Estimated by a model fitted to DFT

compound, method, remark, result
Mg(0001) [P63/mmc]/TiGe2(001) [Fddd] junction, surrogate r²SCAN+rVV10, -, work of interfacial separation 1.57 J/m^2
SrPd5(11-21) [P6/mmm]/YNi2(110) [Fd-3m] junction, surrogate r²SCAN+rVV10, -, work of interfacial separation 3.44 J/m^2
C(110) (diamond structure) covered by TiAl(101), surrogate r²SCAN+rVV10, this method failed its lab check, work of separation (WoS) 4.77 J/m^2
ZrO2(111) [Fm-3m]/SrV2O6(100) [Pnma] junction, surrogate r²SCAN+rVV10, -, work of interfacial separation 0.5 J/m^2
P63/mmc Nb2AlC(0001) on Fm-3m AcH2(111), surrogate r²SCAN+rVV10, -, work of interfacial separation 2.25 J/m^2
P63/mmc Nb2AlC(0001) on R-3 MnTiO3(10-14), surrogate r²SCAN+rVV10, this method failed a lab check: work of separation, work of interfacial separation 2.79 J/m^2
P-3m1 MgI2(0001) on Fm-3m PbSe(111), surrogate r²SCAN+rVV10, -, work of interfacial separation 0.2 J/m^2
YTaO4(010) (M′-fergusonite type) covered by Sn(100), surrogate r²SCAN+rVV10, this method failed a lab check: a work of adhesion's change between two substrates, work of separation (WoS) 0.44 J/m^2
CoGe2(111) [Cmce]/InTe(111) [Fm-3m] junction, surrogate r²SCAN+rVV10, -, work of interfacial separation 1.1 J/m^2
Ti3AlC2(0001) [P63/mmc]/GaN(10-10) [P63mc] junction, surrogate r²SCAN+rVV10, this method failed a lab check: work of separation, work of interfacial separation 3.98 J/m^2
TaB2(10-11) [P6/mmm]/ZnSb(010) [Pbca] junction, surrogate r²SCAN+rVV10, this method failed a lab check: work of separation, work of interfacial separation 1.33 J/m^2
ZrIr3(100) [Pm-3m]/SrSnO3(010) [Pnma] junction, surrogate r²SCAN+rVV10, this method failed a lab check: work of separation, work of interfacial separation 3.51 J/m^2
Rb2S(110) [Fm-3m]/GdGaO3(001) [Pnma] junction, surrogate r²SCAN+rVV10, -, work of interfacial separation 1 J/m^2
Ca-terminated CaTiO3(010) (orthorhombic perovskite type) covered by NiAl(110), surrogate r²SCAN+rVV10, this method failed a lab check: a work of adhesion's change between two substrates, work of separation (WoS) 0.98 J/m^2
NbP(001) [I41md]/PdGa(100) [P213] junction, surrogate r²SCAN+rVV10, -, work of interfacial separation 3.51 J/m^2
Bi(0001) on Si-ended W5Si3(110) (W5Si3 structure), surrogate r²SCAN+rVV10, "this method has passed no lab check, and failed one on pairs that react", work of separation (WoS) 0.8 J/m^2
TmTl(110) [Pm-3m]/W(100) [Pm-3n] junction, surrogate r²SCAN+rVV10, -, work of interfacial separation 3.31 J/m^2
Fm-3m BaSe(100) on F-43m YPtSb(100), surrogate r²SCAN+rVV10, -, work of interfacial separation 1.19 J/m^2
CdP2(100) [Pna21]/Gd3NbO7(010) [Cmcm] junction, surrogate r²SCAN+rVV10, -, work of interfacial separation 0.58 J/m^2
NdS(100) [Fm-3m]/SrAs(10-10) [P-62m] junction, surrogate r²SCAN+rVV10, this method failed a lab check: work of separation, work of interfacial separation 0.92 J/m^2
Cu6Sn5(001) [C2/c]/Si(100) [Fd-3m] junction, surrogate r²SCAN+rVV10, this method failed a lab check: work of separation, work of interfacial separation 2.04 J/m^2
LiGa(110) [Fd-3m]/AgGaTe2(101) [I-42d] junction, surrogate r²SCAN+rVV10, this method failed a lab check: work of separation, work of interfacial separation 1.11 J/m^2
ScTe(10-10) [P63/mmc]/YCuS2(001) [Pnma] junction, surrogate r²SCAN+rVV10, this method failed a lab check: work of separation, work of interfacial separation 0.77 J/m^2
ZrO2(101) [P42/nmc]/SbI3(0001) [R-3] junction, surrogate r²SCAN+rVV10, -, work of interfacial separation 0.41 J/m^2
TiB(001) [Pnma]/Sr4P2O(001) [I4/mmm] junction, surrogate r²SCAN+rVV10, this method failed a lab check: work of separation, work of interfacial separation 1.67 J/m^2
In(001) [I4/mmm]/Hf5Si3(0001) [P63/mcm] junction, surrogate r²SCAN+rVV10, -, work of interfacial separation 2.55 J/m^2
Ti3Al(10-10) [P63/mmc]/GeSb2Te4(0001) [R-3m] junction, surrogate r²SCAN+rVV10, this method failed a lab check: work of separation, work of interfacial separation 2.11 J/m^2
NbN(100) [Fm-3m]/CuAu(001) [P4/mmm] junction, surrogate r²SCAN+rVV10, -, work of interfacial separation 2.17 J/m^2
P63/mmc BN(0001) on Fm-3m Li2Se(110), surrogate r²SCAN+rVV10, -, work of interfacial separation 0.28 J/m^2
ScB12(110) [Fm-3m]/Ta2N(10-10) [P-31m] junction, surrogate r²SCAN+rVV10, -, work of interfacial separation 4.52 J/m^2
Cu3Al(001) [Pmmn]/AlP(110) [F-43m] junction, surrogate r²SCAN+rVV10, this method failed a lab check: work of separation, work of interfacial separation 1.56 J/m^2
LiBr(110) [Fm-3m]/Cu2CdSnTe4(101) [I-42m] junction, surrogate r²SCAN+rVV10, -, work of interfacial separation 0.3 J/m^2